Calculated results with some random noise added

| formula | symmetry | case | functional | remark | result |
|---|---|---|---|---|---|
| 4H-SiC | - | silicon–carbon divacancy (V_Si–V_C) | approximate hybrid DFT (HSE06) | v_Si can rearrange into a lower defect | binding energy of the complex (energy released on pairing) for V_C× + V_Si′′′ → (V_C-V_Si)′′′ 3.5 eV |
| monoclinic ZrO2 | P2_1/c, No. 14 | complex formed by a fluorine atom occupying an oxygen lattice site and a chlorine atom occupying an oxygen lattice site (F_O–Cl_O) | approximate hybrid DFT (HSE06) | the host may rearrange around Cl_O(+3) | binding energy of the complex (energy released on pairing) for Cl_O••• + F_O• → (Cl_O-F_O)•••• -0.72 eV |
| diamond cubic Si | Fd-3m | Bi on Si's site next to Sb on Si's site | approximate hybrid DFT (HSE06) | - | binding energy of the complex (energy released on pairing) for Bi_Si× + Sb_Si• → (Bi_Si-Sb_Si)• -0.04 eV |
| wurtzite AlN | P63mc | Si on Al's site next to a vacancy of N | approximate hybrid DFT (HSE06) | Si_Al–v_N(+4) may not be converged | binding energy of the complex (energy released on pairing) for p-type limit, EF = Ev -1.35 eV |
| zircon-type HfSiO4 | - | complex formed by a silicon vacancy and a fluorine atom occupying an oxygen lattice site (V_Si–F_O) | approximate hybrid DFT (HSE06) | the host may rearrange around F_O–v_Si(0); F_O–v_Si can rearrange into a lower defect; v_Si(0) can rearrange into a lower defect; v_Si can rearrange into a lower defect | binding energy of the complex (energy released on pairing) for neutral pair from neutral constituents 6.39 eV |
| BN | F-43m | Be on B's site next to S on N's site | approximate hybrid DFT (HSE06) | - | binding energy of the complex (energy released on pairing) for n-type limit, EF = Ec 0.74 eV |
| diamond-cubic Ge | Fd-3m | C on Ge's site next to Si on Ge's site | approximate hybrid DFT (HSE06) | - | binding energy of the complex (energy released on pairing) for C_Ge× + Si_Ge× → (C_Ge-Si_Ge)× -0.51 eV |
| ZnO | - | complex formed by a silicon atom occupying a zinc lattice site and a copper atom occupying a zinc lattice site (Si_Zn–Cu_Zn) | approximate hybrid DFT (HSE06) | - | binding energy of the complex (energy released on pairing) for Cu_Zn× + Si_Zn•• → (Cu_Zn-Si_Zn)•• 0.48 eV |
| GaN | - | complex formed by a fluorine interstitial and an indium atom occupying a gallium lattice site (F_i–In_Ga) | approximate hybrid DFT (HSE06) | In_Ga–F_i can rearrange into a lower defect; F_i can rearrange into a lower defect | binding energy of the complex (energy released on pairing) for EF = Ev + Eg/2 0.17 eV |
| theta-Al2O3 | C2/m, No. 12 | complex formed by an aluminum vacancy and a gallium atom occupying an aluminum lattice site (V_Al–Ga_Al) | approximate hybrid DFT (HSE06) | - | binding energy of the complex (energy released on pairing) for neutral pair from neutral constituents -0.08 eV |
| monoclinic HfO2 | P2_1/c, No. 14 | complex formed by a carbon atom occupying an oxygen lattice site and a barium atom occupying a hafnium lattice site (C_O–Ba_Hf) | approximate hybrid DFT (HSE06) | Ba_Hf–C_O(-2) has rearranged away from the named sites; the host may rearrange around Ba_Hf–C_O(-2) | binding energy of the complex (energy released on pairing) for Ba_Hf′′ + C_O× → (Ba_Hf-C_O)′′ 2.11 eV |
| ZrHfO4 | Pc, No. 7 | complex formed by an oxygen interstitial and a hydrogen interstitial (O_i–H_i), an ordered alloy | approximate hybrid DFT (HSE06) | - | binding energy of the complex (energy released on pairing) for H_i• + O_i• → (H_i-O_i)•• -0.14 eV |